{"compound": "Ti3Pt2Ga4", "space_group": "C2/m, No. 12", "method": "ML-DFT-HSE06", "estimated bandgap [eV]": 0.00}
{"compound": "Ba3ZnO4", "space_group": "P4/mmm", "method": "ML-DFT-r2SCAN", "shear modulus μ [GPa]": 34.8}
{"compound": "SnB3O6(001)", "space_group": "P2_1/c, No. 14", "method": "ML-r²SCAN+rVV10", "IP [eV]": 6.81}
{"compound": "CrCa(010)", "space_group": "Pnma, No. 62", "method": "an ML model of the study of adsorption in HSE06 (starting from r²SCAN's structures)", "DFT-HSE06 adsorption energy of atomic hydrogen [eV]": -0.78}
{"compound": "amorphous hafnium zinc aluminum oxide (Zn/(Hf+Zn+Al) = 0.42, Al/(Hf+Zn+Al) = 0.13)", "method": "ML-r²SCAN+rVV10", "remark": "a learned potential made the glass", "elastic modulus [GPa]": 124}
{"compound": "pyrochlore La2Sn2O7", "method": "ML-r²SCAN, without spin-orbit coupling, over all directions", "CBM effective mass [m₀]": 0.38}
{"compound": "LiMg2GaGeS5", "space_group": "C2/c, No. 15", "method": "ML-DFT-HSE06", "estimated bandgap [eV]": 2.12}
{"compound": "Y2Ag2Bi", "space_group": "Cmmm, No. 65", "method": "ML-DFT-PBEsol", "estimated bandgap [eV]": 0.00}
{"compound": "NaZn2(LuO3)Cl2", "space_group": "R32, No. 155", "method": "ML-HSE06, on the structure from r²SCAN", "ion-clamped dielectric constant from the HSE06 hybrid functional": 2.82}
{"compound": "Mg3TiO2(BO3)2", "space_group": "Pmc2_1, No. 26", "method": "ML-DFT-r2SCAN", "CBM effective mass [m₀]": 6.0}
{"compound": "AgPd2Se3", "space_group": "P-3m1, No. 164", "method": "ML-DFT-r2SCAN", "ε_elec from r2SCAN": 27.8}
{"compound": "Rh2P(100) (Fm-3m)/Ag3AsSe3(11-20) (R3c)", "method": "ML-r²SCAN+rVV10", "remark": "this method failed a lab check", "W_sep [J m⁻²]": 2.42}